* CaBiMgNbO6 (Pc): ML-r²SCAN static relative permittivity 39
* CH4FePO4·H2O (Pc): ML-r2SCAN+U+rVV10 and HSE06 static relative permittivity 6.2
* AgNb2F11 (Ibam): ML-r²SCAN static relative permittivity 8
* CsPu(SO4)2 (P-1): ML-r2SCAN+U, with HSE06's ε∞ static relative permittivity 8
* Si3Sb2Te3Ir2S5 (P-1): ML-r2SCAN and r2SCAN+rVV10 static relative permittivity 14
* NiMnTiO4 (P4322): ML-r2SCAN+U and HSE06 static relative permittivity 17
* ThH2Cl2 (R-3m): ML-r2SCAN+rVV10 and HSE06 static relative permittivity 9
* Np2Tl3SbO10 (C2/m): ML-r²SCAN static relative permittivity 29
* Mg9Cu8Ge9O31 (P4mm): ML-r²SCAN static relative permittivity 10
* BaAg2ZrSe4 (I222): ML-r2SCAN and r2SCAN+rVV10 static relative permittivity 14
* KNaGdNbO5 (P4/nmm): ML-r²SCAN static relative permittivity 14
* La2O3 (Pnma): ML-r2SCAN, with HSE06's ε∞ static relative permittivity 34
* CaMgS2 (Pmmn): ML-r²SCAN static relative permittivity 16
* Li5BS4 (P21/m): ML-r²SCAN static relative permittivity 10
* MgTiNi2Bi2 (I-42d): ML-r²SCAN static relative permittivity 33
* BrO2F (P212121): ML-r2SCAN and r2SCAN+rVV10 static relative permittivity 8
* LuVAg6BiCl14 (P21): ML-r2SCAN+rVV10 static relative permittivity 10
* Be31PdO32 (P1): ML-r2SCANh static relative permittivity 7
* MgCuScSe3 (P21/m): ML-r²SCAN static relative permittivity 20
* BiPSe3 (R3m): ML-r2SCAN and r2SCAN+rVV10 static relative permittivity 101
* Sr2GaAsS6 (I4/m): ML-r2SCANh static relative permittivity 22
* Ba3CaSi8O8N8 (P1): ML-r²SCAN static relative permittivity 11
* Ca2TaMoO6 (P21/m): ML-r2SCAN+U, with HSE06's ε∞ static relative permittivity 25
* K2ZnF4 (C2/m): ML-r2SCAN+U and HSE06 static relative permittivity 7
* Er3MnGaS7 (P63): ML-r2SCAN and HSE06 static relative permittivity 16
* Na21Li3Tl8O24 (P21/c): ML-r²SCAN static relative permittivity 13
* Cs2K4Zr3Te3O18 (I-42d): ML-PBEsol+U static relative permittivity 19
* Mg3Cd2Ga10Te15S5 (P1): ML-r2SCAN and r2SCAN+rVV10 static relative permittivity 10
* K4Li2Mg3Hg2Bi4 (R-3m): ML-r²SCAN static relative permittivity 16
* SrGa2As2O7 (R32): ML-r²SCAN static relative permittivity 8
* KRbB4F14 (Fddd): ML-r²SCAN static relative permittivity 4.2
* Fr2Mo2O7 (C2/c): ML-r²SCAN static relative permittivity 7